Values estimated by a neural network for materials that may not exist (not simulated directly)

At the ML-r2SCAN meta-GGA level, Cs2Se2O3·H2O in C2/m shows a mh of 5.6 m₀.

At the ML-r2SCAN meta-GGA level, CaBi3O(AsO4)3 in P4/mnc shows an electron band mass of 0.93 m₀.

At the ML-r2SCAN meta-GGA level, Ba5Al5Sb in P-6m2 shows an estimated energy gap of 0.00 eV.

At the ML-RPBE level, the (211) surface plane of LaPd3Te4 in Pm-3n shows an oxygen adsorption energy calculated with the RPBE functional of 0.59 eV.